Output of a DFT surrogate (not first-principles results).

formula & space group & method & remark & result \\
\hline
Cs2CoHgF6 & C2/m & ML-r2SCAN+U & - & predicted band gap 2.02 eV \\
amorphous Al79Hf21 oxynitride with 37% N & - & ML-r2SCAN with HSE06's shift & a learned potential made the glass; this method failed a lab check & predicted Tauc gap 4.25 eV \\
Sb2Te (0001) [P-3m1] on top of SrY2O4 (001) [Pnma] & - & ML-r2SCAN+rVV10 with HSE06 band edges & this method failed a lab check & electron barrier 2.80 eV \\
Sc5Sn3/α-Ga2O3 (0001) interface & - & ML-r2SCAN meta-GGA & - & interface energy -4.90 J/m² \\